Surrogate-model predictions

compound, system, theory, binding energy of the 0 complex [eV]
monoclinic HfO2, K interstitial paired with an extra Na atom between lattice sites at nearest-neighbour distance, ML-predicted HSE06, 0.61